Surrogate-model predictions

ML-r2SCAN+rVV10 gives tetragonal YSi2(001)/cubic Hg3S2Cl2(100) (remark: this method failed a lab check: work of separation) a work of separation per unit area of 0.89 J/m². ML-r2SCAN+rVV10 gives rutile-type IrO2(100)/hexagonal WC(10-11) a work of separation per unit area of 4.21 J/m².